Surrogate-model predictions for real and hypothetical materials:

ML-r2SCAN+U shifted to the HSE06 gap run on BaPt3(As2O7)2 (space group R-3m) finished: optical absorption coefficient for vertical transitions at a wavelength of 589 nm = 0.1 per μm
ML-r2SCAN meta-GGA run on LiAc2La2AuO8 (space group P-1) finished: effective electron mass in the c direction = 1.89 m_0